Learned estimates of DFT results for real and hypothetical materials.

DyV8O12 [Imm2]; ML-r²SCAN+U; bulk modulus 182 GPa
K2CuNiF6 [P4/mmm]; ML-r²SCAN+U; bulk modulus 80 GPa
AlIr<sub>2</sub>TaCe [I-4m2, tetragonal]; ML-r2SCAN; bulk modulus 161 GPa
AlPd<sub>3</sub>Ba<sub>4</sub> [Pmm2, orthorhombic]; ML-r2SCAN; bulk modulus 26.6 GPa